Estimates, from a fitted model

compound | ML-estimated energy gap [eV]
Sb<sub>0.29</sub>Bi<sub>0.71</sub>SeI: 1.4
MoSe<sub>1.2</sub>S<sub>0.8</sub>O<sub>9</sub>: 3.3
Ce4Mn2As2S11: 1.4
KTaS<sub>2</sub>O<sub>7</sub>: 4.4
Zn<sub>3</sub>Ga<sub>2</sub>Si<sub>6</sub>O<sub>18</sub>: 6.8
KGe<sub>0.49</sub>SbP<sub>1.51</sub>S<sub>6</sub> (P2<sub>1</sub>, monoclinic): 2.7
CaGeC<sub>2</sub>: 1.9
CoCl<sub>1.98</sub>F<sub>0.02</sub> (R-3m, rhombohedral): 3.9
K<sub>0.06</sub>Na<sub>1.94</sub>Zn<sub>2</sub>Se<sub>3</sub>: 2.8
Co6Si6H12O24: 4.2
Sr<sub>8</sub>MnTeMo<sub>3</sub>O<sub>18</sub>: 1.8
GeI<sub>3</sub>: 2.7
CuInS<sub>0.24</sub>Se<sub>1.76</sub>: 1.0
NdBiS<sub>3</sub>: 1.0
Na<sub>2</sub>Sr(SeO<sub>3</sub>)<sub>2</sub>: 4.8
CsPbI<sub>0.9</sub>Br<sub>2.1</sub> (Pnma, orthorhombic): 2.2
Hf<sub>2</sub>ON<sub>2</sub>: 2.9
LiIn<sub>2</sub>Cu<sub>0.95</sub>Ag<sub>0.05</sub>Se<sub>4</sub>: 1.4
GeSbSe3: 1.1
nitrogen trifluoride: 9.7
Ru<sub>0.8</sub>Ir<sub>0.2</sub>Se<sub>2</sub>: 0.73
Ca7Cl4Cr4O13Ru: 1.9
CdErSe2F: 2.1
Sn<sub>0.77</sub>Ca<sub>0.23</sub>S: 1.2
Sm<sub>1.96</sub>Eu<sub>0.04</sub>O<sub>3</sub>: 5.1
Pb<sub>0.57</sub>Sr<sub>0.43</sub>S: 1.9
C<sub>0.95</sub>N<sub>0.05</sub>: 1.8
CsCoI<sub>1.5</sub>Br<sub>1.5</sub>: 2.5
Bi<sub>4</sub>IO<sub>7</sub>Yb: 2.1
CsGdZnO<sub>3</sub> (Cmcm, orthorhombic): 4.7
Al<sub>0.01</sub>Cd<sub>0.99</sub>Te: 1.5
Zn<sub>6</sub>O<sub>5</sub>F<sub>2</sub>: 3.7